Surrogate-model predictions

{"formula": "monoclinic HfO2", "sg": "P21/c", "case": "interstitial Cr next to interstitial N", "xc": "ML-estimated hybrid DFT (HSE06)", "Eb (positive means attraction) for (Cr_i-N_i)′′′ formed from Cr_i^× + N_i′′′ [eV]": 0.66}
{"formula": "monoclinic ZrO2", "sg": "P21/c", "case": "As on Zr's site next to As on Zr's site", "xc": "ML-estimated hybrid DFT (HSE06)", "Eb (positive means attraction) for (As_Zr-As_Zr)′′′′ formed from As_Zr′′′ + As_Zr′ [eV]": 0.12}
{"formula": "4H-carborundum", "case": "carbon-site fluorine next to carbon-site aluminum", "xc": "surrogate hybrid DFT (HSE06)", "Eb (positive means attraction) for (Al_C-F_C)^•• formed from Al_C^× + F_C^•• [eV]": 2.11}
{"formula": "sapphire (aluminum(III) oxide)", "case": "aluminum-site lithium next to aluminum-site calcium", "xc": "ML-predicted hybrid DFT (HSE06)", "Eb (positive means attraction) for neutral pair from neutral constituents [eV]": 1.48}